Approximate values from a learned model for possibly hypothetical materials (not first-principles results)

With ML-HSE06, we obtain for BaSr3Cd3B8SeS18 (space group P2_1/c, #14) a predicted energy band gap of 3.60 eV. Calculations on La on the Cd site (La_{Cd}) in ordered Cd0.75Zn0.25S (space group P-43m, #215) with ML-DD-RSH-CAM (remark: further charges may be stable) yield an E(+/0) - E_VBM of 2.93 eV. Calculations on Rb2Li3Ba2Al3As6 (space group P-4m2, #115) with ML-r2SCAN+rVV10 yield a heat of formation of -0.92 eV per atom. Calculations on amorphous Ga66Si22S12 oxide with ML-r2SCAN+rVV10 (remark: a learned potential made the glass) yield an E-modulus of 77 GPa. With ML-r2SCAN with HSE06's shift, we obtain for amorphous Al62Zr23Co15 oxide (remark: a learned potential made the glass; this method failed a lab check) a predicted Eg (Tauc) of 4.63 eV. Calculations on platinum silicide (100) on top of yttrium platinum antimonide (110) with ML-r2SCAN+rVV10 with HSE06 band edges (remark: this method failed a lab check) yield an n-type Schottky barrier of 0.74 eV. With ML-r2SCAN, we obtain for MgZr3 (space group Pm-3m, #221) a predicted energy band gap of 0.00 eV. Calculations on Ni4B3 on AlSb(110) with ML-r2SCAN yield an interface energy of 0.83 J m⁻².